Sr9Bi2Te6 (P21/c) | ML-HSE06 with spin-orbit coupling | estimated band gap 1.19 eV
F8K2Mn (Pnma) | ML-DD-r²SCANH | estimated band gap 4.88 eV